Calculated results with some random noise added

O occupying one C site in the first coordination shell of an extra N atom between lattice sites in 4H-SiC in P63mc was studied in approximate HSE06 (remark: O_C–N_i(+1) can rearrange into a lower defect; O_C–N_i can rearrange into a lower defect; N_i can rearrange into a lower defect), where its binding energy associated with O_C(+2) + N_i(-1) → O_C–N_i(+1) equals 3.42 eV.